Calculated results with some random noise added

[approximate HSE] alpha-quartz SiO₂, C-for-Si substitution next to a S-for-O substitution (remark: C_Si–S_O(-2) can rearrange into a lower defect; some electrons of C_Si–S_O(-2) may be the host's own; C_Si–S_O can rearrange into a lower defect; the host may rearrange around C_Si–S_O(-2)): (-1/-2) level relative to the valence band maximum = 6.95 eV
[approximate HSE] cuprite (Cu₂O), Na-for-Cu substitution next to a H interstitial defect (remark: Na_Cu–H_i(-1) is lower with its parts further apart): (0/-1) level relative to the valence band maximum = 1.35 eV
[approximate HSE] MgO [Fm-3m], Li on Mg's site next to Na on Mg's site: (-1/-2) level relative to the valence band maximum = 1.12 eV
[approximate HSE] ZrHfO₄ [Pc], F-for-O substitution next to a Ta-for-Hf substitution, alloy in an ordered configuration: (+2/+1) level relative to the valence band maximum = 5.07 eV
[approximate HSE] wurtzite GaN [P63mc], C on Ga's site next to Sn on Ga's site: (+2/0) level relative to the valence band maximum = 2.71 eV
[approximate HSE] hexagonal La2O3 [P-3m1], Zr on La's site next to a vacancy of O: (-2/-3) level relative to the valence band maximum = 5.57 eV
[approximate HSE] monoclinic HfO₂ [P2₁/c], Sc-for-Hf substitution next to a Li interstitial defect: (+1/0) level relative to the valence band maximum = 0.35 eV
[approximate HSE] BN [F-43m], Be-for-B substitution next to a Be-for-B substitution (remark: a level of Be_B–Be_B(0) may be missing): (0/-1) level relative to the valence band maximum = 0.44 eV
[approximate HSE] zircon-type HfSiO₄, H interstitial defect: (+1/-1) level relative to the valence band maximum = 5.02 eV
[approximate HSE] alpha-Al2O3 [R-3c], C on Al's site next to a vacancy of O (remark: C_Al–v_O(-1) can rearrange into a lower defect; C_Al–v_O(-2) can rearrange into a lower defect; C_Al–v_O can rearrange into a lower defect): (-1/-2) level relative to the valence band maximum = 6.7 eV
[approximate HSE] rutile SnO2 [P42/mnm], N on O's site next to interstitial H (remark: N_O–H_i(+5) may not be converged; the host may rearrange around N_O–H_i(+5)): (+5/+2) level relative to the valence band maximum = 0.43 eV
[approximate HSE] beta-Ga2O3 [C2/m], Fe on Ga's site next to Mg on Ga's site: (+1/0) level relative to the valence band maximum = 0.35 eV